MgFeHF$_3$ in C2/m by ML-r2SCAN+U → B$_0$ 79 GPa
Cs2La3CuBSe5 in Cc, La on B's site by ML-hybrid DFT (HSE06) (remark: further charges may be stable) → (0/-) CTL above the VBM 1.01 eV
(001) ordered In$_{0.5}$Al$_{1.5}$O$_3$ surface in P2$_1$2$_1$2$_1$ by ML-DFT (r2SCAN) → surface energy γ 1.69 J m⁻²
Zr$_3$Ir/Si (110) metal-semiconductor junction, with interfacial Ag by ML-r2SCAN with HSE06 band edges (remark: this method failed a lab check) → Φ$_{Bn}$ 0.35 eV
TaC (100)/monolayer TiS$_3$ junction by ML-r2SCAN+rVV10 → work of separation without relaxation 0.99 J m⁻²
manganese sulfide (Mn$_5$S$_4$) in I4/m, (101) surface plane by ML-RPBE → energy of hydrogen adsorption with the revised Perdew–Burke–Ernzerhof (RPBE) functional 0.45 eV
lithium phosphide (Li$_5$P$_4$) in C2/m by ML-DFT (r2SCAN) → formation energy -0.62 eV/atom
Al$_2$CO (aluminum monoxycarbide) in I$\bar{4}$2d by ML-hybrid DFT (HSE06) → ε$_∞$ 4.78